{"compound": "La7Nb3W4O30", "space_group": "P-1", "method": "ML-r2SCAN+U", "B0 [GPa]": 112}
{"compound": "Ti2O2Se", "space_group": "C2/m", "method": "ML-r2SCAN", "B0 [GPa]": 130}
{"compound": "MgZrN2", "space_group": "P3m1", "method": "ML-r2SCAN", "B0 [GPa]": 166}
{"compound": "La6ON2", "space_group": "P-3m1", "method": "ML-r2SCAN", "B0 [GPa]": 49}